Formula & Space group & System & Theory & Thermal-conductivity-weighted median phonon group velocity [km s⁻¹] \\
\hline
YHCl2 & P63/mmc & at 300 K & ML-r²SCAN+rVV10 & 2.8 \\
Mn2FeAlO4 & P-1 & at 300 K & ML-r²SCAN+U & 3.6 \\
post-spinel NaCrTiO4 & - & at 300 K & ML-DFT (r2SCAN) & 4.1 \\
FeBiO2F2 & C2/c & at 300 K & ML-r²SCAN+U & 2.2 \\
PrEr3S6 & Pmc21 & at 300 K & ML-DFT (r2SCAN) & 2.2 \\
La3NiInS7 & P63 & at 300 K & ML-DFT (r2SCAN) & 2.2 \\
Hg2MgTe2S & Cmc21 & at 300 K & ML-r²SCAN+rVV10 & 1.3 \\
Ti3W(AsO4)6 & R3 & at 300 K & ML-DFT (r2SCAN) & 2.1 \\
RbNa5V2ZnO9 & Ima2 & at 300 K & ML-DFT (r2SCAN) & 2.3 \\
copper(I) sulfide & Pmna & at 300 K & ML-DFT (r2SCAN) & 1.8 \\
YBiNi2O6 & R3 & at 300 K & ML-r²SCAN+U & 2.9 \\
Sc2(HPO3)3 & P63/m & at 300 K & ML-DFT (r2SCAN) & 2.4 \\
Li4TiSiS6 & R-3c & at 300 K & ML-r²SCAN+rVV10 & 3.4 \\
Nb4Co5Bi5 & I-4 & at 300 K & ML-DFT (r2SCAN) & 2.3 \\
ZnGa4P4S & R3m & at 300 K & ML-r²SCAN+rVV10 & 3.1 \\
CaMn2Hf3(PO4)6 & R3 & at 300 K & ML-r²SCAN+U & 2.8 \\
ordered BeZn0.5Hg0.5Se2 & Cm & at 300 K & ML-r²SCAN+rVV10 & 1.9 \\
Na6MgTeSe12 & C2/m & at 300 K & ML-r²SCAN+rVV10 & 1.8 \\
potassium chloride & Fm-3m & at 300 K & ML-DFT (r2SCAN) & 2.2 \\
Li2YCuP2 & P3m1 & at 300 K & ML-DFT (r2SCAN) & 3.3 \\
Mg2Mo3O8 & P-1 & at 300 K & ML-r²SCAN+U & 3.6 \\
K2PbSnTe4 & I-42m & at 300 K & ML-r²SCAN+rVV10 & 1.3 \\
AlGaCoAg5O7 & P-1 & at 300 K & ML-r²SCAN+U & 2.5 \\
johannsenite (CaMnSi2O6) & - & at 300 K & ML-r²SCAN+U & 3.6 \\
CuInSeS & Cc & at 300 K & ML-DFT (r2SCAN) & 2.2 \\
BaZrGe2O7 & C2 & at 300 K & ML-DFT (r2SCAN) & 2.7 \\
AuAlSe2 & P42/m & at 300 K & ML-r²SCAN+rVV10 & 1.5 \\
Sr12Sb3As2PO3 & P2/c & at 300 K & ML-DFT (r2SCAN) & 1.9 \\
niobium(V) oxide & C2/m & at 300 K & ML-DFT (r2SCAN) & 3.5 \\
TlPrMo2O8 & P4/nnc & at 300 K & ML-DFT (r2SCAN) & 1.6 \\
As2S2Se & R-3m & at 300 K & ML-r²SCAN+rVV10 & 2.5 \\
Cd2V2O7 & Fd-3m & at 300 K & ML-DFT (r2SCAN) & 2.7 \\